# Surrogate-model predictions for known or invented materials (not first-principles results)

| Crystal | Symmetry | Case | Theory | Remark | Result |
|---|---|---|---|---|---|
| Zn3Cd9Te8S4 | P-43m | - | ML-DFT (r2SCAN) | - | electronic permittivity by r2SCAN 7.12 |
| Zr3NiRu2Ga3 | P-62m | - | ML-DFT (r2SCAN) | - | resistivity at 300 K 62 μΩ cm |
| triclinic B13As3 | P1 | - | ML-r2SCAN+rVV10 | without LO-TO splitting | top optical phonon 1049 cm⁻¹ |
| tetragonal MgRuSeO6 | P4_2nm | - | ML-hybrid DFT (HSE06) | - | predicted band gap 1.86 eV |
| OsRu/amorphous HfO2 interface, with 4.5 interfacial O atoms per nm² | - | - | ML-DFT (r2SCAN) | a learned potential made the glass | unrelaxed work of separation 2.15 J/m² |
| trigonal Na2MgLa2Se5 | P3m1 | (11-20) face | ML-r2SCAN+rVV10 | - | surface energy 0.71 J/m² |
| orthorhombic Te13Ag3 | Amm2 | - | ML-DFT (r2SCAN) | - | energy of formation 0.02 eV per atom |
| tetragonal Mn2Al | P4_2/mnm | Al–Mn antisite pair, charge: 0 | ML-DFT (r2SCAN) | - | energy to exchange two nearby atoms 0.46 eV |
| Sc | Cmce | dilute B solute on Sc's site | ML-r2SCAN+rVV10 | - | heat of solution from its element 0.86 eV |
| GeIrSe | P21 | F on Se's site | ML-hybrid DFT (HSE06) | further charges may be stable | transition level above valence band (0/-1) 0.69 eV |
| chalcopyrite MgGeSb2 | - | lithium-on-magnesium substitution (LiMg) | ML-hybrid DFT (HSE06) | further charges may be stable | transition level above valence band (0/-1) 0.01 eV |
| Ca3NbO5 | P4/mmm | - | ML-r2SCAN+rVV10 | - | shear modulus 67 GPa |
| amorphous S58Sb19Si12Te11 | - | - | ML-r2SCAN+D3 | a learned potential made the glass | predicted gap without tail states 1.75 eV |
| triclinic C16Li15NO2 | P-1 | - | ML-r2SCAN+rVV10 | - | hole mass 2.83 m_e |
| amorphous Ti0.8Al0.2O1.9 on GaN | - | - | ML-r2SCAN with hybrid band edges | a learned potential made the glass; this method failed a lab check | electron barrier 0.81 eV |
| orthorhombic Cu6Ge2PdAu | Cmcm | - | ML-DFT (r2SCAN) | - | predicted band gap 0.00 eV |
| Mo dissolved in Ru at 650 K | - | - | ML-DFT (r2SCAN) | - | free energy of segregation to grain boundaries -0.15 eV |
| orthorhombic RaCaGa4O8 | Imm2 | (010) face, from the bulk band edges | ML-DFT (r2SCAN) | - | ionization potential 7.16 eV |
| CdAs2O6(10-10) (P-31m)/SiO2(10-10) (P3_221) heterointerface | - | - | ML-r2SCAN+rVV10 with HSE06 band edges | - | valence offset (film less substrate) 0.23 eV |
| monoclinic Ge2TeS | C2/m | (100) face | ML-r2SCAN+rVV10 | - | surface energy 0.20 J/m² |
| In0.0625Al0.1875Ga0.75As/InxGa1−xP (x = 0.25) heterojunction (substrate: GaAs0.5625Sb0.4375(001)) | - | - | ML-HSE06 + spin-orbit coupling | this method failed a lab check | electron barrier from the first layer into the second 0.20 eV |
| Pd(001)/C-terminated W2C(110) interface | - | - | ML-r2SCAN+rVV10 | this method failed a lab check | work of separation 3.61 J/m² |
| Zn2NbFeO6 | C2/c | - | ML-r2SCAN+U | - | energy of formation -2.14 eV per atom |
| trigonal Si3Fe8Ti | P3m1 | (10-10) face | ML-DFT (r2SCAN) | - | surface energy 2.22 J/m² |